Rough figures, taken from calculations and perturbed at random.

For the tetragonal InGaP2(100) [zincblende (110)]/monoclinic BaTi2O5(10-1) interface, the conduction band offset ΔEc (positive if lower in BaTi2O5) expected from approximate r2SCAN+rVV10 with HSE06 band edges is 0.66 eV.
Q: What is the approximate r2SCAN+rVV10 with HSE06 band edges conduction band offset ΔEc (positive if lower in InSe) for the trigonal SnSe2(0001)/rhombohedral InSe(0001) interface? A: -0.5 eV.
Density functional theory with approximate r2SCAN+rVV10 with HSE06 band edges puts the conduction band offset ΔEc (positive if lower in SnSe2) for the trigonal CaSb2O6(10-11)/trigonal SnSe2(0001) interface at about 1.5 eV.
The conduction band offset ΔEc (positive if lower in SrIn2P2) that approximate r2SCAN+rVV10 with HSE06 band edges assigns to the α-ZnAl2S4(111)/hexagonal SrIn2P2(0001) interface is 0.37 eV.
Based on approximate r2SCAN+rVV10 with HSE06 band edges, the conduction band offset ΔEc (positive if lower in BaZrN2) for the orthorhombic CaNb2O4(100)/tetragonal BaZrN2(001) interface is estimated at 0.32 eV.
With exchange and correlation described by approximate r2SCAN+rVV10 with HSE06 band edges, the conduction band offset ΔEc (positive if lower in BaWO4) for I41/a SrMoO4(001) on I41/a BaWO4(001) is -0.64 eV.
For the cubic InAs(111)A/rhombohedral NiTiO3(0001) interface, the conduction band offset ΔEc (positive if lower in NiTiO3) expected from approximate r2SCAN+rVV10 with HSE06 band edges is about -0.97 eV.
In this work, the conduction band offset ΔEc (positive if lower in NaTlO2) for the GaSe(0001) (P63/mmc)/rhombohedral NaTlO2(10-11) interface at the approximate r2SCAN+rVV10 with HSE06 band edges level is about 0.53 eV.
Within approximate r2SCAN+rVV10 with HSE06 band edges, the conduction band offset ΔEc (positive if lower in CuAlO2) for the orthorhombic Sr2Ta2O7(010)/rhombohedral CuAlO2(01-12) interface comes to -1.9 eV.
The table lists the approximate r2SCAN+rVV10 with HSE06 band edges conduction band offset ΔEc (positive if lower in RbCaF3) for the SiO2(001) (I-42d)/cubic RbCaF3(100) interface as about -1.12 eV.
Here the conduction band offset ΔEc (positive if lower in CdS) for Pm-3m BaZrO3(100) on P63mc CdS(10-10) is given by approximate r2SCAN+rVV10 with HSE06 band edges as about 1.3 eV.
The approximate r2SCAN+rVV10 with HSE06 band edges conduction band offset ΔEc (positive if lower in GeO2) for the α-Zn2SiO4(11-20)/tetragonal GeO2(100) interface is about 1.71 eV.
The approximate r2SCAN+rVV10 with HSE06 band edges conduction band offset ΔEc (positive if lower in CdS) for the rhombohedral NaLuS2(10-11)/hexagonal CdS(11-20) interface is 1.09 eV.
In approximate r2SCAN+rVV10 with HSE06 band edges, the conduction band offset ΔEc (positive if lower in Te2O5) associated with Fm-3m BaS(100) on P21 Te2O5(001) is about 1.6 eV.
